| Crystal | Space group | Theory | Result |
|---|---|---|---|
| AlIr₄Sn₆ | I4̄2m, tetragonal | ML-r²SCAN | imaginary part of the interband dielectric function at 1.25 eV 12.6 |
| Zr₈Ta₂Ga₂SbN₇ | Pmmm, orthorhombic | ML-r²SCAN | crystal binding energy relative to isolated atoms 6.59 eV/atom |
| La₄FeNiPt | C2/m, monoclinic | ML-r²SCAN | single-crystal elastic constant C11 60 GPa |
| Na₂PtRh₂O₆ | C2/m, monoclinic | ML-r²SCAN | electron density-of-states effective mass 5.1 m_e |
| Sr₂PtGa | R3m, rhombohedral | ML-r2SCAN+rVV10 | reflectivity at the dip wavelength 39.1 % |
| CsSc₂Ce₂N₅ | P6₃/mmc, hexagonal | ML-r²SCAN | estimated minimum direct band gap 1.32 eV |
| Zr₂Ti₂GaSiNi₂ | P4/mmm, tetragonal | ML-r²SCAN | unscreened intraband plasma energy 2.43 eV |
| P2Te3 | P1 | ML-r2SCAN+rVV10 | net magnetic moment μ 0.000 μB per atom |